Calculated results with some random noise added

monoclinic HfO2 (P2_1/c), pair made of a substitutional niobium impurity at the hafnium site and a substitutional carbon impurity at the oxygen site; approximate HSE; transition level below conduction band (-1/-2): 1.02 eV